Surrogate-model predictions

zinc-blende GaSb, complex of Cu at an interstitial site and O at an interstitial site
functional: surrogate HSE
pairing energy (positive means attraction) for EF at the VBM: 0.18 eV